# Surrogate-model predictions for possibly hypothetical materials

* BaSnS3/KNbxSb1−xO3 (x = 0.5) heterostructure, (001) orientation, at the in-plane lattice constant of Ba0.5Pb0.5SnO3: an ML model of a dielectric-dependent hybrid+SOC (remark: this method failed a lab check) electron barrier from the first layer into the second 1.08 eV
* PbTiO3/Ca0.5Pb0.5SnO3 on NdGaO3(001): an ML model of a dielectric-dependent hybrid+SOC (remark: this method failed a lab check) electron barrier from the first layer into the second 0.87 eV
* β-AlGaO3/β-Al1.5In0.25Ga0.25O3 heterostructure, (001) orientation, at the in-plane lattice constant of β-Al0.75In0.5Ga0.75O3: an ML model of a dielectric-dependent hybrid+SOC (remark: this method failed a lab check) electron barrier from the first layer into the second 0.01 eV
* Ba0.5Ca0.5SnO3/SrZrO3 on YLuO3(001): an ML model of a dielectric-dependent hybrid+SOC (remark: this method failed a lab check) electron barrier from the first layer into the second 2.22 eV
* YInO3/BaZrxTi1−xO3 (x = 0.5) heterostructure, (001) orientation, at the in-plane lattice constant of LaAl0.75Y0.25O3: an ML model of a dielectric-dependent hybrid+SOC (remark: this method failed a lab check) electron barrier from the first layer into the second -1.09 eV
* LaxY1−xScO3 (x = 0.5)/BiScO3 heterostructure, (001) orientation, at the in-plane lattice constant of K0.5Ag0.5TaO3: an ML model of a dielectric-dependent hybrid+SOC (remark: this method failed a lab check) electron barrier from the first layer into the second -1.82 eV
* BaxSr1−xZrO3 (x = 0.5)/PbTixGe1−xO3 (x = 0.5) heterostructure, (001) orientation, at the in-plane lattice constant of KTaO3: an ML model of a dielectric-dependent hybrid+SOC (remark: this method failed a lab check) electron barrier from the first layer into the second -1.02 eV
* β-Al1.25In0.25Ga0.5O3/β-Al0.75In0.25GaO3 on β-AlGaO3(010): an ML model of a dielectric-dependent hybrid+SOC (remark: this method failed a lab check) electron barrier from the first layer into the second -0.24 eV
* CaHfO3/SrSnO3 on CaHfO3(001): an ML model of a dielectric-dependent hybrid+SOC (remark: this method failed a lab check) electron barrier from the first layer into the second -2.64 eV
* LaScO3/SrHfxTi1−xO3 (x = 0.25) heterostructure, (001) orientation, at the in-plane lattice constant of Sr0.5Pb0.5ZrO3: an ML model of a dielectric-dependent hybrid+SOC (remark: this method failed a lab check) electron barrier from the first layer into the second -2.41 eV
* SrSnO3/KTaO3 heterostructure, (001) orientation, at the in-plane lattice constant of SrHf0.75Ti0.25O3: an ML model of a dielectric-dependent hybrid+SOC (remark: this method failed a lab check) electron barrier from the first layer into the second -0.08 eV
* β-Al0.25In0.25Ga1.5O3/β-(AlxGa1−x)2O3 (x = 0.375) heterostructure, (001) orientation, at the in-plane lattice constant of β-Al0.25Ga1.75O3: an ML model of a dielectric-dependent hybrid+SOC (remark: this method failed a lab check) electron barrier from the first layer into the second 0.65 eV